Task: estimate the ML-r2SCAN result for IrTaRh (P4/nmm, no. 129).
Answer: density of states at the Fermi energy including spin-orbit interaction 0.65 per eV per atom

Task: estimate the ML-r²SCAN with HSE06 band edges result for Ti on Nb's site in MgNb2O6 (C2/m) (in the growth that favours it most) (remark: further charges may be stable).
Answer: E_form at the VBM (q = +2) -0.69 eV